These calculated values have been blurred a little, so none is exact

According to approximate hybrid DFT (HSE06), Sn on Ga's site next to interstitial O in InGaZnO4 [P2/m] (an ordered alloy) (remark: Sn_Ga–O_i(+1) is lower with its parts further apart) has a binding energy E_b for p-type limit, E_F = E_v (> 0 is attractive) of -0.97 eV.
According to approximate hybrid DFT (HSE06), the (P_N–H_i) defect complex in hexagonal GaN has a binding energy E_b for (P_N–H_i)^- from P_N^0 + H_i^- (> 0 is attractive) of 0.01 eV.